Crystal & Symmetry & System & Method & Remark & Result \\
\hline
LaTlAt3Cl & Pc & - & ML-r2SCAN+rVV10 & - & mean electron mass 3.6 electron masses \\
Be₂Si₂AsP₃ & C2 & Al substitutional on Si, in the growth that favours it most & ML-r2SCAN with HSE06 band edges & further charges may be stable & formation energy with Fermi level in mid gap 0.34 eV \\